Machine-learning estimates, not calculations

Formula  Symmetry  Case  Method  Migration barrier [eV]
ZnO  P63mc  Mo migration by the interstitial mechanism, wurtzite, charge 0  ML-predicted DFT (r2SCAN)  1.29